Surrogate-model predictions for materials that may not exist (not simulated directly).

When non-crystalline B27C30Si43 (2.035 g/cm3) is calculated with ML-r²SCAN+rVV10 (remark: a learned potential made the glass), the energy of formation from the elements is 0.38 eV atom⁻¹.
We ran ML-r²SCAN+rVV10 on amorphous Ti84C16 oxynitride with 59% N (remark: a learned potential made the glass) and found that its energy of formation from the elements is -2.03 eV atom⁻¹.
When non-crystalline Ta2O5–La2O3 (66 mol% Ta2O5, 34 mol% La2O3) is calculated with ML-r²SCAN+rVV10 (remark: a learned potential made the glass), the energy of formation from the elements is -3.32 eV atom⁻¹.
When non-crystalline Nb13Si55B22H10 (at.%, 2.463 g/cm3) is calculated with ML-r²SCAN+rVV10 (remark: a learned potential made the glass), the energy of formation from the elements is 0.16 eV atom⁻¹.
We ran ML-r²SCAN+rVV10 on non-crystalline Al2O3–ZnO (86.9 mol% Al2O3, 13.1 mol% ZnO) (remark: a learned potential made the glass) and found that its energy of formation from the elements is -3.13 eV atom⁻¹.
We ran ML-r²SCAN+rVV10 on amorphous Sb16As11Se73 (remark: a learned potential made the glass) and found that its energy of formation from the elements is -0.04 eV atom⁻¹.
We ran ML-DFT-r2SCAN on a-Fe73Nb5Si17B5 (at.%) (remark: a learned potential made the glass) and found that its energy of formation from the elements is -0.04 eV atom⁻¹.
When non-crystalline B28C38H15N19 (2.270 g/cm3) is calculated with ML-r²SCAN+rVV10 (remark: a learned potential made the glass), the energy of formation from the elements is -0.13 eV atom⁻¹.
When amorphous In46Ga31P23 oxide is calculated with ML-r²SCAN+rVV10 (remark: a learned potential made the glass), the energy of formation from the elements is -2.08 eV atom⁻¹.
When amorphous Al65Lu19Sc16 oxide is calculated with ML-r²SCAN+rVV10 (remark: a learned potential made the glass), the energy of formation from the elements is -3.43 eV atom⁻¹.
When non-crystalline Ge19Si5Sb38S38 (at.%) is calculated with ML-r²SCAN+rVV10 (remark: a learned potential made the glass), the energy of formation from the elements is -0.14 eV atom⁻¹.
When non-crystalline Y0.68Zr0.25B0.07O0.51N0.74 is calculated with ML-r²SCAN+rVV10 (remark: a learned potential made the glass), the energy of formation from the elements is -2.47 eV atom⁻¹.
When amorphous Mo84Si11Mg5 oxide is calculated with ML-r²SCAN+rVV10 (remark: a learned potential made the glass), the energy of formation from the elements is -2.33 eV atom⁻¹.
We ran ML-r²SCAN+rVV10 on non-crystalline SiO2–Y2O3–Al2O3 (74.2 mol% SiO2, 18.9 mol% Y2O3, 6.9 mol% Al2O3) (remark: a learned potential made the glass) and found that its energy of formation from the elements is -3.26 eV atom⁻¹.
We ran ML-r²SCAN+rVV10 on non-crystalline C78H22 (2.171 g/cm3) (remark: a learned potential made the glass) and found that its energy of formation from the elements is 0.36 eV atom⁻¹.
When amorphous Hf97Ta3 oxide is calculated with ML-r²SCAN+rVV10 (remark: a learned potential made the glass), the energy of formation from the elements is -3.71 eV atom⁻¹.